Cs₂Be₃S₄ [#72] was studied in ML-r2SCAN+rVV10 shifted to the HSE06 gap, where its refractive index n in the crystallographic c direction at λ = 589 nm equals 2.1.